Zr2CrB6 (P6/mmm) was studied in ML-DFT-r2SCAN, where its ħω_p equals 3.5 eV.
Zr6Al7Ru7Au4 (Fmmm) was studied in ML-DFT-r2SCAN, where its ħω_p equals 2.6 eV.
Within ML-DFT-r2SCAN, La3Ni6Zn2 (Im-3m) is found to have a ħω_p of 2.2 eV.
Within ML-DFT-r2SCAN, Sr2Sc4Ga3Sn (P2/m) is found to have a ħω_p of 1.8 eV.
Mg2Rh2Ge (P4/mbm) was studied in ML-DFT-r2SCAN, where its ħω_p equals 4.8 eV.
MoReTc2 (P42/mmc) was studied in ML-DFT-r2SCAN, where its ħω_p equals 5.0 eV.
Within ML-DFT-r2SCAN, Y2NbC2 (C2/m) is found to have a ħω_p of 2.4 eV.
Within ML-DFT-r2SCAN, DyPdGe (Imm2) is found to have a ħω_p of 3.0 eV.
MgGaO3 (Pm-3m) was studied in ML-r2SCAN, from the Fermi surface, where its mean intraband plasma frequency equals 3.6 eV.
Within ML-DFT-r2SCAN, Sr6Ca2Mg (C2/m) is found to have a ħω_p of 2.5 eV.
Within ML-DFT-r2SCAN, La3ZnPd6Ru2 (C2221) is found to have a ħω_p of 2.3 eV.
BAs6Zn5 (Cmmm) was studied in ML-DFT-r2SCAN, where its ħω_p equals 4.0 eV.
Within ML-DFT-r2SCAN, Hf4ZrN4 (C2/m) is found to have a ħω_p of 4.0 eV.
Within ML-DFT-r2SCAN, YAuCuZn (R3m) is found to have a ħω_p of 5.6 eV.
CaMnFeC2 (I-4m2) was studied in ML-DFT-r2SCAN, where its ħω_p equals 3.2 eV.
Within ML-DFT-r2SCAN, LaSc2Au3 (P4/mmm) is found to have a ħω_p of 4.8 eV.
BaGe2InSn (P21/m) was studied in ML-DFT-r2SCAN, where its ħω_p equals 3.4 eV.
AlIrPd (F-43m) was studied in ML-DFT-r2SCAN, where its ħω_p equals 6.9 eV.
Within ML-DFT-r2SCAN, Na5CeO5 (C2/m) is found to have a ħω_p of 0.9 eV.
Ba2InSn6 (P-3m1) was studied in ML-DFT-r2SCAN, where its ħω_p equals 4.2 eV.
Within ML-r2SCAN, from the Fermi surface, YZr2N3 (C2/m) is found to have a mean intraband plasma frequency of 6.2 eV.
TiNb2Ni (P4mm) was studied in ML-DFT-r2SCAN, where its ħω_p equals 4.5 eV.
Within ML-DFT-r2SCAN, Sc3InS (Pnma) is found to have a Drude plasma frequency calculated with r2SCAN of 2.2 eV.
CaNiAg2 (Cmcm) was studied in ML-DFT-r2SCAN, where its ħω_p equals 4.2 eV.
Ca2La2Li2N (I41/amd) was studied in ML-DFT-r2SCAN, where its ħω_p equals 2.5 eV.
LaNi2B2 (I4/mmm) was studied in ML-DFT-r2SCAN, where its ħω_p equals 4.6 eV.
Au13Al5 (C2/m) was studied in ML-DFT-r2SCAN, where its ħω_p equals 5.5 eV.
Y2Pd6B (Fm-3m) was studied in ML-DFT-r2SCAN, where its ħω_p equals 3.5 eV.
Within ML-DFT-r2SCAN, Ni4Sb8Pd9 (R-3) is found to have a ħω_p of 3.5 eV.
Within ML-DFT-r2SCAN, PdZrFe2 (Cmcm) is found to have a ħω_p of 3.4 eV.
Within ML-DFT-r2SCAN, Hf2CoSn2 (P-4m2) is found to have a ħω_p of 2.3 eV.
V2NiRh (P4/mmm) was studied in ML-DFT-r2SCAN, where its ħω_p equals 5.7 eV.